These calculated values have been blurred a little, so none is exact

approximate HSE06 predicts that a gallium–nitrogen defect pair (Ga_Zn–N_O) in B4 ZnO has a complex binding energy for neutral defects (energy cost of separating the pair) of 2.36 eV. approximate HSE06 predicts that Sn on Ga's site next to a vacancy of Zn in InGaZnO4 (space group P2/m) (an ordered alloy) (remark: the host may rearrange around Sn_Ga–v_Zn(+2); a lower state of Sn_Ga–v_Zn(+2) may be missing; the host may rearrange around v_Zn(+1); a lower state of v_Zn(+1) may be missing) has a complex binding energy for Sn_Ga• + V_Zn• ⇌ (Sn_Ga–V_Zn)•• (energy cost of separating the pair) of 0.26 eV.